Neural-network predictions.

With ML-r²SCAN+rVV10 with HSE06 band edges, we obtain for a La(111)/KCl(110) stack an n-type SBH of 1.32 eV. Calculations on C4H4BrN2O3K (space group No. 14) with ML-r²SCAN+rVV10 yield a shear modulus μ of 8.2 GPa. With ML-r2SCAN, we obtain for CoHfP (space group No. 189) an intrinsic resistivity at 300 K of 70 μΩ cm. Calculations on a Ni-for-Cu substitution in Cu3PSe4 (space group No. 121) with ML-r²SCAN with HSE06 band edges (remark: further charges may be stable) yield a (+/0) level relative to the valence band maximum of 0.33 eV.